NiVO<sub>3</sub> (P2<sub>1</sub>2<sub>1</sub>2<sub>1</sub>, No. 19)
functional: ML-HSE06 hybrid DFT
electronic part of the polarisability (α<sub>el</sub>): 6.9 Å³ per formula unit